Compound  Space group  Functional  Result
Zn3Cu5NiPd5  C2, #5  ML-r²SCAN  minimum unscreened ħω_p over polarizations 4.99 eV
Li2Be2O3  C2/c, #15  ML-r²SCAN shifted to the HSE06 gap  theoretical maximum power conversion efficiency of a 0.5 μm thick solar cell from direct absorption 0.0 %